README: all listed values are machine-learned estimates of what the stated method would give and should not be cited as calculations or measurements. Some random noise has been added.

With exchange and correlation described by ML-r2SCAN+rVV10, the relaxed separation work for the RuAl(110)/Hf-terminated SrHfO3(101) (orthorhombic perovskite type) boundary decorated with nitrogen at 2/3 monolayer coverage (remark: this method failed a lab check: a work of adhesion's change between two substrates) is 1.24 J/m^2.
With exchange and correlation described by ML-r2SCAN meta-GGA, the energy of segregation (dopant at the optimal interface site minus dopant in the semiconductor) for an interstitial fluorine atom in the interfacial region of ScAs (rock salt)/Ge(100) (remark: an idealized interface) is -1.7 eV.
Note on interstitial Ti neighboring Si at the P position (Ti<sub>i</sub>–Si<sub>P</sub>) in InP: binding energy (positive if they attract) (between neutral defects) with ML-HSE06 hybrid DFT is 2.29 eV.
According to ML-HSE06 hybrid DFT, the binding energy (positive if they attract) (between neutral defects) for W on Ge's site next to interstitial Au in zinc-blende SiGe (F-43m, an ordered alloy) equals 1.0 eV.
The table lists the ML-HSE06 hybrid DFT binding energy (positive if they attract) (between neutral defects) for the (F$_\text{Ge}$–Ba$_\text{Si}$) defect complex in zinc-blende Si$_{0.5}$Ge$_{0.5}$ (alloy in an ordered configuration) as about 3.57 eV.
For reference, the ML-HSE06 hybrid DFT pairing energy (neutral pair from neutral constituents, > 0 is attractive) for the $\mathrm{Be_{Si}}$-$\mathrm{Ta_{Si}}$ associate in diamond cubic Si is 1.8 eV.
Next is a Pd–C defect pair (Pd_i–C_O) in rutile (TiO2), where ML-HSE06 hybrid DFT puts the pair binding energy (positive if bound) for neutral defects at 2.53 eV.
In this work, the film-substrate work of separation (including relaxation, with the impurity remaining on the surface where it is more stable) for an interface holding chlorine at a dose of 5.4e14 cm^-2 between Au(111) and TaSi2(10-11) (C40 type) (remark: not checked against measurements) at the ML-r2SCAN meta-GGA level is 0.1 J/m^2.
The ML-r2SCAN meta-GGA dopant segregation energy (positive if the dopant prefers the semiconductor interior to every interface site) for an interface between amorphous Ca0.8Ge0.2O1.2 and SiGe(100) containing a single nitrogen atom replacing Si (remark: an idealized interface; a learned potential made the glass) is -1.7 eV.
